Calculated results with some random noise added

monoclinic HfO2, Cu_i-S_O pair
functional: approximate hybrid DFT (HSE06)
remark: a level of S_O–Cu_i may be missing
binding energy Eb (isolated defects minus complex) for S_O^2+ + Cu_i^2+ ⇌ (S_O–Cu_i)^4+: -0.34 eV